Machine-learning estimates, not calculations

formula & functional & remark & ideal work of separation [J m⁻²] \\
\hline
P6/mmm LaCu2(0001) on Pmn21 Cu3PSe4(010) & ML-r2SCAN+rVV10 & this method failed a lab check: work of separation & 2.5 \\
PdHg(110) grown on Na2Se(110) & ML-r2SCAN+rVV10 & this method failed a lab check: work of separation & 0.7 \\
I4/mmm In(101) on P63/mmc NiAs(10-10) & ML-r2SCAN+rVV10 & - & 1.4 \\
Ni3N(0001) grown on Zn(0001) & ML-r2SCAN+rVV10 & - & 3.6 \\
P6/mmm YCu5(10-10) on P-6m2 MoP(10-11) & ML-r2SCAN+rVV10 & - & 3.3 \\
Bi2Te3(0001) grown on SnSb2Te4(0001) & ML-r2SCAN+rVV10 & - & 0.3 \\
NiSb2(110) grown on GeSe(001) & ML-r2SCAN+rVV10 & this method failed a lab check: work of separation & 0.5 \\
P4/mcc NbTe4(110) on Fm-3m CsH(100) & ML-r2SCAN+rVV10 & this method failed a lab check: work of separation & 0.2 \\